Surrogate-model predictions

crystal	method	remark	result
R-3 Mo3Te4(10-11) on P63/mmc Tm(0001)	ML-r2SCAN+rVV10	-	ideal work of separation (W_sep) 2.5 J m⁻²
hexagonal NiSb(10-11)/hexagonal NiAs(10-10) stack	ML-r2SCAN+rVV10	-	ideal work of separation (W_sep) 2 J m⁻²
orthorhombic Sb2S3(100)/orthorhombic GdScO3(100) stack	ML-r2SCAN+rVV10	-	ideal work of separation (W_sep) 0.7 J m⁻²
γ-Ni(100)/oP10-CrB4(100) stack	ML-r2SCAN+rVV10	-	ideal work of separation (W_sep) 5.1 J m⁻²
hexagonal La(0001)/tetragonal TaRu(101) stack	ML-r2SCAN+rVV10	-	ideal work of separation (W_sep) 3 J m⁻²
cubic LaMg2(100)/rhombohedral HgIn(10-14) stack	ML-r2SCAN+rVV10	-	ideal work of separation (W_sep) 2.3 J m⁻²
Pt(111) in contact with RuB2(210) (ruthenium diboride structure)	ML-r2SCAN+rVV10	this method has passed no lab check, and failed one on pairs that react	separation work 4.1 J m⁻²
tetragonal TaRu(101)/L12 VRh3(100) stack	ML-r2SCAN+rVV10	-	ideal work of separation (W_sep) 5.2 J m⁻²
Pm-3m YZn(110) on C2/m CoGe(001)	ML-r2SCAN+rVV10	-	ideal work of separation (W_sep) 3.5 J m⁻²
face-centered cubic Au(110)/orthorhombic HfSi(210) stack	ML-r2SCAN+rVV10	-	ideal work of separation (W_sep) 2.6 J m⁻²
Pt(111) in contact with Ta2Si(101) (CuAl2 structure)	ML-r2SCAN+rVV10	this method has passed no lab check, and failed one on pairs that react	separation work 5.2 J m⁻²
orthorhombic Cu2GeTe3(010)/orthorhombic Ca2Si(011) stack	ML-r2SCAN+rVV10	this method failed a lab check: work of separation	ideal work of separation (W_sep) 1.6 J m⁻²
Re(0001) on Al-ended Ti2AlN(0001) (211 MAX structure)	ML-r2SCAN+rVV10	this method has passed no lab check, and failed one on pairs that react	separation work 4 J m⁻²
CsCl-type ErMg(111)/orthorhombic PbO(100) stack	ML-r2SCAN+rVV10	this method failed a lab check: work of separation	ideal work of separation (W_sep) 1.4 J m⁻²
tetragonal BAsO4(100)/cubic LaAlO3(110) stack	ML-r2SCAN+rVV10	-	ideal work of separation (W_sep) 0.9 J m⁻²
Pm-3m TiRe(100) on Pa-3 PdSb2(100)	ML-r2SCAN+rVV10	-	ideal work of separation (W_sep) 2.9 J m⁻²
Au(111) in contact with MgO(110) (rock salt structure)	ML-r2SCAN+rVV10	this method failed a lab check: a work of adhesion's change between two substrates	separation work 1.3 J m⁻²
fcc Cu(111)/tetragonal NbPd3(112) stack	ML-r2SCAN+rVV10	-	ideal work of separation (W_sep) 3.6 J m⁻²
hexagonal Pt2Si3(0001)/monoclinic MoO2(100) stack	ML-r2SCAN+rVV10	-	ideal work of separation (W_sep) 2.1 J m⁻²
L12 ScRh3(110)/cubic KZnF3(100) stack	ML-r2SCAN+rVV10	this method failed a lab check: work of separation	ideal work of separation (W_sep) 1.8 J m⁻²
cubic ScPt(111)/tetragonal K2PdCl4(111) stack	ML-r2SCAN+rVV10	this method failed a lab check: work of separation	ideal work of separation (W_sep) 2 J m⁻²
trigonal Ta2C(0001)/palmierite-type Sr3V2O8(01-15) stack	ML-r2SCAN+rVV10	this method failed a lab check: work of separation	ideal work of separation (W_sep) 1.9 J m⁻²
hexagonal Zr(10-10)/hexagonal YCu5(10-10) stack	ML-r2SCAN+rVV10	-	ideal work of separation (W_sep) 3.6 J m⁻²
Fm-3m Rb2PtCl6(100) on I-42d ZnSnAs2(110)	ML-r2SCAN+rVV10	-	ideal work of separation (W_sep) 0.2 J m⁻²
Fm-3m Au(100) on F-43m ZnTe(100)	ML-r2SCAN+rVV10	this method failed a lab check: work of separation	ideal work of separation (W_sep) 1.1 J m⁻²
Co(0001) in contact with S-terminated Ti2SC(0001) (211 MAX structure)	ML-r2SCAN+rVV10	this method has passed no lab check, and failed one on pairs that react	separation work 2.1 J m⁻²
cubic Ir(111)/cubic YSe(100) stack	ML-r2SCAN+rVV10	-	ideal work of separation (W_sep) 3 J m⁻²
half-Heusler NdPdBi(100)/tetragonal AgYTe2(100) stack	ML-r2SCAN+rVV10	-	ideal work of separation (W_sep) 0.9 J m⁻²
Fd-3m SrPd2(111) on P-31m Ta2N(10-10)	ML-r2SCAN+rVV10	-	ideal work of separation (W_sep) 2.6 J m⁻²
I4/mmm La2BiO2(101) on Pnnm OsAs2(010)	ML-r2SCAN+rVV10	this method failed a lab check: work of separation	ideal work of separation (W_sep) 1.3 J m⁻²
tetragonal V8N(100)/CrB-type NiB(010) stack	ML-r2SCAN+rVV10	-	ideal work of separation (W_sep) 5.2 J m⁻²
I-42d ZnGeAs2(110) on Pnma LaScO3(100)	ML-r2SCAN+rVV10	-	ideal work of separation (W_sep) 1.2 J m⁻²